Predictions of a model fitted to DFT for materials that may not exist

- tetragonal Mn2Au(110)/trigonal Si3N4(10-10): ML-r2SCAN+rVV10 with HSE06 band edges (remark: this method failed a lab check) n-type Schottky barrier 4.16 eV